Task: estimate the ML-RPBE result for HgBaS2(120) surface (Pmc21).
Answer: adsorption energy of H by RPBE 0.54 eV

Task: estimate the ML-HSE06+SOC result for the Zn0.625Cd0.375Se/ZnS0.8125Te0.1875 interface, pseudomorphic on In0.8125Ga0.1875As0.3125P0.6875(001) (remark: this method failed a lab check).
Answer: electron barrier from the first layer into the second 0.36 eV

Q: What does ML-r2SCAN meta-GGA give for Pt3Mg2O8 (P4332)?
A: The electronic permittivity is 5.44.

Q: What does ML-r2SCAN+rVV10 give for P-62m CaP(10-10) on F-43m ScNiSb(110) (remark: this method failed a lab check)?
A: The work of separation is 1.82 J/m².

Q: What does ML-r2SCAN with hybrid band edges give for amorphous HfS2 on InGaAs2 (remark: a learned potential made the glass; this method failed a lab check)?
A: The electron barrier is 1.83 eV.

Task: estimate the ML-r2SCAN meta-GGA result for WMoS6 (Pnma) (temperature: 300).
Answer: mean lattice thermal conductivity with one isotope of each element at 300 K by the Boltzmann equation in r2SCAN 16.1 W/(m K)

Task: estimate the ML-r2SCAN meta-GGA result for Ga2EuLa13 (P3m1).
Answer: formation energy -0.14 eV/atom

Task: estimate the ML-G0W0 with spin-orbit coupling result for Ag3Cd3La3Sr10As4S13 (Cm).
Answer: predicted band gap 1.64 eV

Q: What does ML-DFT-LDA give for the (210) surface of Fe2NiPt (P4/mmm)?
A: The surface energy is 2.64 J/m2.

Task: estimate the ML-RPBE result for ZnNi4Sc(100) surface (F-43m).
Answer: adsorption energy of N by RPBE -0.37 eV

Task: estimate the ML-r2SCAN with HSE06 band edges result for VZn3 on an AlGaN2(0001) substrate (remark: this method failed a lab check).
Answer: electron barrier 1.52 eV

Q: What does ML-r2SCAN+rVV10 give for a-In6Se59Te35 (remark: a learned potential made the glass)?
A: The formation energy is 0.01 eV/atom.